# Predictions of a model fitted to DFT for materials that may not exist

At the ML-r2SCAN+rVV10 shifted to the HSE06 gap level, tetragonal BaYSe2F (P4/mmm, no. 123) shows an α at 589 nm (direct transitions only) of 0.0 per μm.
According to ML-r2SCAN+rVV10 shifted to the HSE06 gap, monoclinic C13H11CdCl2NO5 (P2_1, no. 4) has an α at 589 nm (direct transitions only) of 0.0 per μm.
According to ML-r2SCAN+rVV10 shifted to the HSE06 gap, BaTa2Te6 (P-31m) has an α at 589 nm (direct transitions only) of 32.9 per μm.
At the ML-r2SCAN+rVV10 shifted to the HSE06 gap level, triclinic C14H10ClBrO6 (P-1, no. 2) shows an α at 589 nm (direct transitions only) of 0.0 per μm.
According to ML-r2SCAN shifted to the HSE06 gap, monoclinic Bi2MgPtO6 (P2_1/c, no. 14) has an α at 589 nm (direct transitions only) of 0.0 per μm.
According to ML-r2SCAN+rVV10 shifted to the HSE06 gap, orthorhombic Y12Sn5S28 (Pmmn, no. 59) has an α at 589 nm (direct transitions only) of 1.2 per μm.
According to ML-r2SCAN shifted to the HSE06 gap, monoclinic CdTi(AsO4)2 (C2/m, no. 12) has an α at 589 nm (direct transitions only) of 0.0 per μm.
At the ML-r2SCAN+rVV10 shifted to the HSE06 gap level, Cs2LiMg2H7 (I4/mmm) shows an α at 589 nm (direct transitions only) of 0.0 per μm.
At the ML-r2SCAN+rVV10 shifted to the HSE06 gap level, rhombohedral Bi2Te2Se (R-3m, no. 166) shows an α at 589 nm (direct transitions only) of 48.7 per μm.
According to ML-r2SCAN+rVV10 shifted to the HSE06 gap, triclinic K14Si7Te21PSe (P-1, no. 2) has an α at 589 nm (direct transitions only) of 2.0 per μm.
At the ML-r2SCAN shifted to the HSE06 gap level, Sr2AgScO4 (P-1) shows an α at 589 nm (direct transitions only) of 0.0 per μm.
According to ML-r2SCAN+rVV10 shifted to the HSE06 gap, monoclinic K2HgNpBr8 (P2/m, no. 10) has an α at 589 nm (direct transitions only) of 0.0 per μm.